Estimated by a model fitted to DFT

Q: What does ML-predicted r2SCAN+rVV10 give for LaRh2(100)/Cu2ZnGeTe4(001) (remark: this method failed a lab check: work of separation)?
A: The work of separation is 2.44 J/m2.

Q: What does ML-predicted r2SCAN+rVV10 give for Li(110) bonded to CeO2(111) (fluorite type) (remark: this method failed a lab check: a work of adhesion's change between two substrates)?
A: The work of separation is 2.08 J/m2.

Q: What does ML-predicted r2SCAN+rVV10 give for CuAu(001)/Na(110)?
A: The work of separation is 1.56 J/m2.

Q: What does ML-predicted r2SCAN+rVV10 give for ScAlN2(110) [wurtzite (10-10)]/MgTe2(110)?
A: The work of separation is 1.26 J/m2.

Task: estimate the ML-predicted r2SCAN+rVV10 result for Pm-3m TiRu(100) on Pm-3m YPd3(100).
Answer: work of separation 4.57 J/m2

Q: What does ML-predicted r2SCAN+rVV10 give for I4/mcm Hf2Ge(112) on Pm-3m ThTe(110)?
A: The work of separation is 2.48 J/m2.

Q: What does ML-predicted r2SCAN+rVV10 give for Fm-3m ScS(100) on Cmcm ZrSi2(001)?
A: The work of separation is 1.73 J/m2.

Q: What does ML-predicted r2SCAN+rVV10 give for WSi2(001)/ZnSb2O6(100) (remark: this method failed a lab check: work of separation)?
A: The work of separation is 2.84 J/m2.